Estimates, from a fitted model

Q: What is the ML-estimated static dielectric constant of BaHf(PO4)2?
A: 10.5.
Q: What is the ML-estimated static dielectric constant of Br2O5?
A: 7.5.
Q: What is the ML-estimated static dielectric constant of Sr0.8Cd0.2O?
A: 12.6.
Q: What is the ML-estimated static dielectric constant of Mg2LaSbO6?
A: 9.1.
Q: What is the ML-estimated static dielectric constant of NaVNiO4?
A: 8.9.